At the ML-r²SCAN+rVV10 level, the (01-12) Cs3Se4 surface (R-3m) shows a work function of 3.26 eV. At the ML-r²SCAN level, the (11-20) surface of Nb3FeCo4Sb2 (R-3m) shows a work function of 4.34 eV. At the ML-r²SCAN level, the (11-20) Bi8W6Sm surface (R-3) shows a work function of 4.19 eV. According to ML-r²SCAN, the (010) W2InB surface (Cmcm) has a work function of 3.94 eV. According to ML-r²SCAN, the (013) RhTiSi surface (Pnma) has a work function of 4.33 eV. According to ML-r²SCAN+rVV10, the (01-11) surface plane of LaTe2 (lanthanum ditelluride) (P-3m1) has a work function of 5.01 eV. According to ML-r²SCAN, the (100) SiCu surface (Pm-3m) has a work function of 4.62 eV. According to ML-r²SCAN, the (001) WIn3O6 surface (P-1) has a work function of 4.20 eV. According to ML-PBEsol, the (30-1) AuPd4V2 surface (C2/m) has a work function of 4.83 eV. According to ML-r²SCAN, the (130) surface of Mg2Zr6CoN6 (Cmcm) has a work function of 2.90 eV. According to ML-r²SCAN+rVV10, the (0001) La4SiO2 surface (R-3m) has a work function of 3.34 eV. According to ML-r²SCAN, the (021) Pd3Ba2 surface (Cmce) has a work function of 2.14 eV. At the ML-r²SCAN level, the (114) surface of La3Pt4Bi4 (Immm) shows a work function of 3.66 eV. According to ML-r²SCAN+rVV10, the (103) surface of La6Y4C2N3 (P4/mmm) has a work function of 2.65 eV. According to ML-r²SCAN+rVV10, the (100) PaTe3 surface (P4/nmm) has a work function of 4.83 eV. At the ML-r²SCAN level, the (10-1) Zn3Ni2La4 surface (P2/m) shows a work function of 2.85 eV.